Estimates for ideal, clean interfaces

formula & functional & remark & result \\
\hline
Zn2V2O7(110) (C2/m) with a CeO2(111) (Fm-3m) overlayer & surrogate r2SCAN+rVV10 & - & work of separation (WoS) 1.22 J m-2 \\
CuZn(110) on Hf-ended HfB2(0001) (aluminium diboride structure) & surrogate r2SCAN+rVV10 & this method has passed no lab check, and failed one on pairs that react & interfacial cleavage energy 3.82 J m-2 \\